Estimates, from a fitted model

compound | ML-estimated lattice thermal conductivity [W m⁻¹ K⁻¹]
Fe0.46Cr0.54Sb2 = 2.28
Ba3Ir4Al4 (Cmcm, orthorhombic) = 3.68
YSiS3 = 3.01
La0.0752Yb0.8648Fe4Sb12.07 = 1.22
Bi5Al2As6 = 1.64
Cr5Ge3 = 2.62
BaTa0.1Sb1.9O6 = 3.86
YAgSe2 = 0.90